Crystal; Symmetry; Case; Theory; Remark; Result
bilayer GeTeSe; -; -; ML-r2SCAN+rVV10; this method failed a lab check; W_sep 0.29 J/m²
a-K–In–Sb (40 at.% K, 9 at.% In and 51 at.% Sb); -; -; ML-r2SCAN+rVV10; a learned potential made the glass; elastic modulus 22 GPa
NaMn2FeO4; Pmn21; (110)-oriented surface, from the bulk band edges; ML-hybrid DFT (HSE06); -; valence band maximum below the vacuum level 4.5 eV
Rh3P2O7; Imma; -; ML-DFT (r2SCAN); -; shear elastic modulus 56 GPa